Machine-learning estimates, not calculations

With surrogate r2SCAN+rVV10, we obtain for P63/mmc Ta4AlC3(0001) on P63/mcm Hf5Si3(10-10) a work of separation of 4.62 J/m².

Calculations on P4/mmm TaRu(101) on Pm-3m ScRh3(110) with surrogate r2SCAN+rVV10 yield a work of separation of 5.04 J/m².

With surrogate r2SCAN+rVV10, we obtain for Cmcm YGe3(010) on F-43m InP(110) (remark: this method failed a lab check: work of separation) a work of separation of 1.6 J/m².

With surrogate r2SCAN+rVV10, we obtain for Pm-3m YAg(110) on C2/m Ni3Sn4(001) a work of separation of 2.38 J/m².

With surrogate r2SCAN+rVV10, we obtain for P63/mmc NiAs(10-10) on Fd-3m YPt2(110) a work of separation of 2.2 J/m².

With surrogate r2SCAN+rVV10, we obtain for R32 Ni3Se2(01-12) on P4mm BaTiO3(210) (remark: this method failed a lab check: work of separation) a work of separation of 0.54 J/m².

Calculations on Fm-3m Pt(100) on Cmcm YGe(001) with surrogate r2SCAN+rVV10 yield a work of separation of 4.11 J/m².

Calculations on Pm-3m SrTiO3(100) on Pnma CaSnO3(010) with surrogate r2SCAN+rVV10 yield a work of separation of 2.99 J/m².

With surrogate r2SCAN+rVV10, we obtain for Pcca BiGaO3(100) on I4/mmm Na4OI2(001) a work of separation of 0.38 J/m².

With surrogate r2SCAN+rVV10, we obtain for R-3m Sr3P2O8(01-12) on Fd-3m Bi2Sn2O7(110) a work of separation of 0.91 J/m².

With surrogate r2SCAN+rVV10, we obtain for Pm-3m VIr3(100) on F-43m TiPtGe(100) (remark: this method failed a lab check: work of separation) a work of separation of 4.33 J/m².

Calculations on Pm-3m PrCd(111) on P-31m PbSb2O6(11-20) with surrogate r2SCAN+rVV10 (remark: this method failed a lab check: work of separation) yield a work of separation of 3.69 J/m².